ML-DFT-r2SCAN predicts that Hf2ZrTi12Al3Ga3 (Pmmm) has a rigidity modulus of 61 GPa. ML-DFT-r2SCAN predicts that FeBRu2 (P1) has a rigidity modulus of 120 GPa. ML-DFT-r2SCAN gives Mg10Ni5Pd6Rh4 (P-31m) a rigidity modulus of 53 GPa. ML-DFT-r2SCAN predicts that SnSc$_2$Ga$_4$Si$_4$ (Immm, #71) has a rigidity modulus of 43 GPa.